Properties predicted by machine learning for materials that may not exist.

Calculations on C13H19ClO4 (space group No. 4) with ML-r2SCAN+rVV10 shifted to the HSE06 gap yield a long-wavelength refractive index of 1.6.
Calculations on Rh (111) deposited on ilmenite-type MgTiO3 (10−14) with ML-r2SCAN+rVV10 (remark: this method failed a lab check) yield a Young's contact angle of 122 °.
Calculations on Mg2Nb2Te12AsW (space group No. 12) with ML-r2SCAN+rVV10 yield an interband contribution to ε_2 at 3 eV of 14.
Calculations on TaMnFe3Ge (space group P63mc) with ML-r2SCAN+rVV10 yield a cohesive energy of 5.2 eV per atom.
With ML-r2SCAN, we obtain for YV2Cu2SiGeRh (space group No. 14) a transverse elastic wave velocity v_t of 3.1 km s⁻¹.
Calculations on Ta8SbSe (space group No. 75) with ML-r2SCAN+rVV10 yield a Poisson coefficient of 0.30.
Calculations on MgSn2TeS6 (space group No. 15) with ML-r2SCAN yield a single-crystal elastic constant C11 of 67 GPa.
Calculations on Ba2PtIrAl4 (space group No. 38) with ML-r2SCAN yield an ε″(633 nm) of 10.